Neither calculated nor measured, every value below is a machine-learned model's estimate of what the named method would find. Some random noise has been added.

Result for interstitial S where Ca meets SiGe(110) (remark: an idealized interface), ML-estimated r2SCAN level, bulk-to-interface segregation energy: -5.47 eV.
According to ML-estimated HSE06, the pair dissociation energy (energy needed to split the neutral pair into isolated neutral defects) for an extra O atom between lattice sites as a nearest neighbour of interstitial Cr in Ge (Fd-3m) equals 0.6 eV.
With the ML-estimated r2SCAN functional, the minimum segregation energy (interface minus semiconductor interior, at the most favourable site) for Zn on the Si sublattice at the interface of Si(001) with an overlayer of YH2 (remark: an idealized interface) works out to -1.8 eV.
Note that the ML-estimated r2SCAN segregation energy (negative when the best interface site is more stable than a site inside the semiconductor) for an interstitial F atom in the interfacial region of PtAl2/Si(110) (remark: an idealized interface) is -1.78 eV.
For the incremental interstitial binding energy for an interstitial W atom bound to a complex of one vacancy and one B on adjoining lattice sites in silicon (remark: all defects neutral), the ML-estimated HSE06 value is 4.10 eV.
ML-estimated HSE06 predicts the incremental interstitial binding energy for the H_i defect bound to the dopant-decorated vacancy Ga3V in Si (Fd-3m) (remark: all defects neutral) to be about 2.68 eV.
With the ML-estimated r2SCAN functional, the interfacial dopant segregation energy for Zn at an interstitial site placed at the WSi2-on-Ge(001) interface (remark: an idealized interface) works out to -1.20 eV.
[ML-estimated HSE06] The pair binding strength (energy by which the neutral pair lies below its separate neutral constituents) for Na at an interstitial site with a single Bi atom replacing O as its nearest neighbour in orthorhombic Si2N2O is 3.5 eV.
When a layer of Ru(0001) on a substrate of HfO2(111) (baddeleyite structure) with an amount of Cl equivalent to 0.75 ML sandwiched between them (remark: not checked against measurements) is treated with ML-estimated r2SCAN, the work of separation (relaxed separated slabs minus the joined interface, per unit area, with the impurity on its preferred side) is 0.1 J/m2.
For a system consisting of a substitutional In atom where NbAu2 meets Si(111) (remark: an idealized interface), the ML-estimated r2SCAN interfacial dopant segregation energy is -1.23 eV.
The short answer is that the ML-estimated HSE06 neutral binding energy (referenced to the two isolated neutral defects, positive if pairing is favoured) for Sc occupying one Al site in the first coordination shell of a vacancy on the Al sublattice in zinc-blende AlAs is 0.37 eV.
At the ML-estimated r2SCAN level, the relaxed work of adhesion for W(110) on anti-CdI2-type Nb2C(0001) with 1.2e15 atoms/cm² of F where the two meet (remark: not checked against measurements) is 0.22 J/m2.
Evaluating the segregation energy (negative when the best interface site is more stable than a site inside the semiconductor) for In on a host lattice site at the Ge(110) face beneath a layer of Tl (remark: an idealized interface) with ML-estimated r2SCAN gives about -0.15 eV.
Question: For substitutional Ni on the Ti site immediately neighbouring one Na atom in an interstitial position in rutile TiO2 (remark: all defects neutral), what is the binding energy in ML-estimated HSE06? Answer: 3.0 eV.
Question: For ε-TaN-type TaN(11-20) covered first with 1.00 ML of O and then with Al(111) (remark: this method has passed no lab check, and failed one on pairs that react), what is the work of separation (relaxed separated slabs minus the joined interface, per unit area, with the impurity on its preferred side) in ML-estimated r2SCAN+rVV10? Answer: 1.8 J/m2.
